Approximate values from a learned model for known or invented materials (not first-principles results):

Crystal, Space group, Method, Energy of formation [eV/atom]
monoclinic SrGa2P2, P21/c, ML-HSE06+D3, -0.8
Ru3CuGa4, Pmmm, ML-r2SCAN, -0.3